Learned estimates of DFT results for real and hypothetical materials (not first-principles results)

| compound | theory | free energy of segregation to grain boundaries [eV] |
|---|---|---|
| technetium in copper at 800 K | ML-r2SCAN | -0.29 |